{"formula": "Rh(111) on MgTiO3(10−14) (ilmenite structure)", "xc": "ML-r2SCAN+rVV10 with HSE06 band edges", "φ_Bn [eV]": 1.5}
{"formula": "Cd(0001)/Sc₂Si₂O₇(110) (thortveitite structure)", "xc": "ML-r2SCAN+rVV10 with HSE06 band edges", "φ_Bn [eV]": 1.6}
{"formula": "Ir(111)/MoO₃(100) (molybdite structure)", "xc": "ML-r2SCAN+rVV10 with HSE06 band edges", "φ_Bn [eV]": 0.4}
{"formula": "Sb(0001)/PbO(001) (litharge structure)", "xc": "ML-r2SCAN+rVV10 with HSE06 band edges", "φ_Bn [eV]": 1.3}
{"formula": "CuPd(110)/Zr-terminated CaZrO₃(010) (orthorhombic perovskite structure)", "xc": "ML-r2SCAN+rVV10 with HSE06 band edges", "φ_Bn [eV]": 2.7}
{"formula": "Pb(111)/Sb₂O₃(100) (valentinite structure)", "xc": "ML-r2SCAN+rVV10 with HSE06 band edges", "φ_Bn [eV]": 1.1}
{"formula": "Ir(111)/Ga₂O₃(010) (β-gallia structure)", "xc": "ML-r2SCAN+rVV10 with HSE06 band edges", "φ_Bn [eV]": 1.4}
{"formula": "Cd(0001)/NaTaO₃(010) (orthorhombic perovskite structure)", "xc": "ML-r2SCAN+rVV10 with HSE06 band edges", "φ_Bn [eV]": 0.5}